Machine-learning estimates, not calculations

estimated r2SCAN+rVV10 gives the LaMg₂ (100)/CaMg₂Sb₂ (101̄1) interface (remark: this method failed a lab check: work of separation) a separation work of 0.99 J m⁻².

estimated r2SCAN+rVV10 predicts that the LaCu₂ (0001)/iridium monosilicide (011) interface has a separation work of 2.83 J m⁻².

estimated r2SCAN+rVV10 gives the hafnium (0001)/lead sesquioxide (100) interface (remark: this method failed a lab check: work of separation) a separation work of 4.42 J m⁻².

estimated r2SCAN+rVV10 predicts that the strontium sulfide (100)/LaAsTe (101) interface has a separation work of 0.6 J m⁻².

estimated r2SCAN+rVV10 predicts that P-6m2 LiPd(10-10) on I-4 InPS4(100) (remark: this method failed a lab check: work of separation) has a separation work of 1.52 J m⁻².

estimated r2SCAN+rVV10 gives I41/a CaZnF4(112) on P63mc CdSe(10-10) a separation work of 0.46 J m⁻².

estimated r2SCAN+rVV10 gives the CdZnTe₂ (100) [zincblende (110)]/rubidium chloride (100) interface a separation work of 0.2 J m⁻².

estimated r2SCAN+rVV10 gives P-3m1 MgI2(0001) on I222 Ag2BaSnSe4(010) a separation work of 0.19 J m⁻².

estimated r2SCAN+rVV10 predicts that the titanium disilicide (111) [Fddd]/Hf₃Al₃C₅ (0001) interface has a separation work of 2.36 J m⁻².

estimated r2SCAN+rVV10 gives the diiron boride (101)/nickel (110) interface a separation work of 4.8 J m⁻².

estimated r2SCAN+rVV10 gives the zirconium monotelluride (101̄0)/NbGa₃ (112) interface a separation work of 0.85 J m⁻².

estimated r2SCAN+rVV10 predicts that iridium (001)/calcium titanate (001) (remark: this method failed a lab check: a work of adhesion's change between two substrates) has an ideal work of separation (W_sep) of 1.54 J m⁻².